ZnSO4 in P-1, #2, temperature: 300 by ML-r²SCAN => mean κ_lat at 300 K with no phonon–isotope scattering (r2SCAN phonon BTE) 1.67 W/m-K
CdZn3Te4 in P-43m, #215 by ML-r²SCAN => mean κ_lat at 300 K with no phonon–isotope scattering (r2SCAN phonon BTE) 7.8 W/m-K
SrTiO3 in P21/c, #14, T/K = 300 by ML-r²SCAN => phonon thermal conductivity of the isotopically pure crystal 2.29 W/m-K
Pr6Ti2O6S7 in P21/m, #11, T/K = 300 by ML-r²SCAN => phonon thermal conductivity of the isotopically pure crystal 2.84 W/m-K
CrTa3(PO4)6 in R3, at 300 K by ML-r²SCAN => phonon thermal conductivity of the isotopically pure crystal 1.35 W/m-K
C15H18INO in P-1, #2, T/K = 300 by ML-r2SCAN+rVV10 => phonon thermal conductivity of the isotopically pure crystal 1.27 W/m-K
BaZn2Ga4O9 in P4, at 300 K by ML-r²SCAN => phonon thermal conductivity of the isotopically pure crystal 2.38 W/m-K
Ti7V4Pb2O18 in Fmm2, #42, T/K = 300 by ML-r2SCAN+U => phonon thermal conductivity of the isotopically pure crystal 3.22 W/m-K
Zn3CaPdO6 in R-3c, #167, T/K = 300 by ML-r²SCAN => phonon thermal conductivity of the isotopically pure crystal 5.3 W/m-K
Ba2CdAs2 in Cmc21, #36 by ML-r2SCAN+rVV10 => mean κ_lat at 300 K with no phonon–isotope scattering (r2SCAN phonon BTE) 1.58 W/m-K
Sr6Y2Al4O15 in C2 by ML-r²SCAN => mean κ_lat at 300 K with no phonon–isotope scattering (r2SCAN phonon BTE) 1.15 W/m-K
Li6BeO4 in P42/nmc, #137, T/K = 300 by ML-r²SCAN => phonon thermal conductivity of the isotopically pure crystal 9.0 W/m-K